Estimated by a model fitted to DFT

Q: What does estimated r2SCAN+rVV10 give for hexagonal Ti (0001)/cubic YB₁₂ (111)?
A: The work of separation (WoS) is 8.39 J/m^2.

Task: estimate the estimated r2SCAN+rVV10 result for tetragonal CuMnAs (001)/α-Bi₂Ti₄O₁₁ (100) (remark: this method failed a lab check: work of separation).
Answer: work of separation (WoS) 0.82 J/m^2

Task: estimate the estimated r2SCAN+rVV10 result for orthorhombic V₃B₄ (110)/α-Ti₂Se (010).
Answer: work of separation (WoS) 3.46 J/m^2

Task: estimate the estimated r2SCAN+rVV10 result for rhombohedral Zr₃O (101̄1)/cubic Cs₂TeBr₆ (100) (remark: this method failed a lab check: work of separation).
Answer: work of separation (WoS) 0.89 J/m^2

Q: What does estimated r2SCAN+rVV10 give for cubic FeNi₃ (111)/hexagonal Nb₂GaC (0001)?
A: The work of separation (WoS) is 5.2 J/m^2.

Task: estimate the estimated r2SCAN+rVV10 result for hexagonal Hf (101̄0)/CsCl-type YbIn (100).
Answer: work of separation (WoS) 2.85 J/m^2

Task: estimate the estimated r2SCAN+rVV10 result for C2/m CuAl(001) on Fm-3m ThGe(100).
Answer: work of separation (WoS) 2.13 J/m^2

Q: What does estimated r2SCAN+rVV10 give for monoclinic SrGa₄O₇ (100)/rock-salt NiO (100)?
A: The work of separation (WoS) is 2.12 J/m^2.

Task: estimate the estimated r2SCAN+rVV10 result for Pm-3m TmAu(100) on Pmc21 ScAlN2(010) [wurtzite (10-10)] (remark: this method failed a lab check: work of separation).
Answer: work of separation (WoS) 2.17 J/m^2

Task: estimate the estimated r2SCAN+rVV10 result for cubic ZrRu (110)/monoclinic Ir₄Si₅ (101̄).
Answer: work of separation (WoS) 3.81 J/m^2

Q: What does estimated r2SCAN+rVV10 give for hexagonal C (0001)/MAX-phase Ti₂AlN (0001)?
A: The work of separation (WoS) is 2.11 J/m^2.

Q: What does estimated r2SCAN+rVV10 give for β-Ta₂N (0001)/orthorhombic Al₄CO₄ (110) (remark: this method failed a lab check: work of separation)?
A: The work of separation (WoS) is 1.93 J/m^2.

Task: estimate the estimated r2SCAN+rVV10 result for antifluorite Ir₂P (111)/orthorhombic TiGe₂ (111).
Answer: work of separation (WoS) 2.98 J/m^2

Task: estimate the estimated r2SCAN+rVV10 result for Fm-3m BaF2(110) on Cmc21 Rb2S3(100).
Answer: work of separation (WoS) 0.28 J/m^2

Task: estimate the estimated r2SCAN+rVV10 result for Fm-3m LaS(100) on P-42m AgIn5Se8(001) (remark: this method failed a lab check: work of separation).
Answer: work of separation (WoS) 1.05 J/m^2

Q: What does estimated r2SCAN+rVV10 give for P63/mmc Ta2AlC(0001) on Cmce P(010) (remark: this method failed a lab check: work of separation)?
A: The work of separation (WoS) is 3.07 J/m^2.

Task: estimate the estimated r2SCAN+rVV10 result for hexagonal AlN (112̄0)/cubic CuCl (110).
Answer: work of separation (WoS) 1.1 J/m^2

Task: estimate the estimated r2SCAN+rVV10 result for Ccce AuSn4(001) on I4/mmm Dy2O2Te(101) (remark: this method failed a lab check: work of separation).
Answer: work of separation (WoS) 0.77 J/m^2

Q: What does estimated r2SCAN+rVV10 give for the Ti-terminated Ti₅Si₃ (0001) (Mn5Si3 structure)–Hf (0001) interface (remark: this method has passed no lab check, and failed one on pairs that react)?
A: The interfacial cleavage energy is 3.3 J/m^2.

Task: estimate the estimated r2SCAN+rVV10 result for cubic Laves phase ScNi₂ (100)/hexagonal WS₂ (0001) (remark: this method failed a lab check: work of separation).
Answer: work of separation (WoS) 1.45 J/m^2

Q: What does estimated r2SCAN+rVV10 give for tetragonal TiAl (001)/hexagonal CdS (112̄0) (remark: this method failed a lab check: work of separation)?
A: The work of separation (WoS) is 2.71 J/m^2.

Q: What does estimated r2SCAN+rVV10 give for orthorhombic HfSi (110)/antiperovskite Ti₃AlC (100)?
A: The work of separation (WoS) is 3.12 J/m^2.

Q: What does estimated r2SCAN+rVV10 give for tetragonal WO₃ (001)/cubic CsCl (110)?
A: The work of separation (WoS) is 0.21 J/m^2.

Task: estimate the estimated r2SCAN+rVV10 result for chalcopyrite CuAlTe₂ (110)/tetragonal Pb₂ZrTiO₆ (100) [perovskite (110)].
Answer: work of separation (WoS) 0.89 J/m^2

Task: estimate the estimated r2SCAN+rVV10 result for tetragonal Mo₅Si₃ (110)/cubic LaMg (111).
Answer: work of separation (WoS) 2.71 J/m^2

Q: What does estimated r2SCAN+rVV10 give for α-Ta (110)/tetragonal KInTe₂ (110) (remark: this method failed a lab check: work of separation)?
A: The work of separation (WoS) is 1.98 J/m^2.

Task: estimate the estimated r2SCAN+rVV10 result for bcc Cs (100)/half-Heusler TmNiSb (110) (remark: this method failed a lab check: work of separation).
Answer: work of separation (WoS) 0.8 J/m^2

Task: estimate the estimated r2SCAN+rVV10 result for the LaPO₄ (001) (monazite structure)–Be (0001) interface (remark: this method failed a lab check: a work of adhesion's change between two substrates).
Answer: interfacial cleavage energy 0.66 J/m^2

Task: estimate the estimated r2SCAN+rVV10 result for tetragonal Si₃Ge (112) [diamond structure (110)]/cubic LiBr (110).
Answer: work of separation (WoS) 0.66 J/m^2

Task: estimate the estimated r2SCAN+rVV10 result for tetragonal ZrS (001)/cubic AcH₂ (111).
Answer: work of separation (WoS) 1.05 J/m^2

Task: estimate the estimated r2SCAN+rVV10 result for orthorhombic CoGe₂ (201)/tetragonal Zr₃Te (110).
Answer: work of separation (WoS) 4.72 J/m^2

Q: What does estimated r2SCAN+rVV10 give for TaN (112̄0) (P6̄m2)/rhombohedral InF₃ (011̄2) (remark: this method failed a lab check: work of separation)?
A: The work of separation (WoS) is 2.75 J/m^2.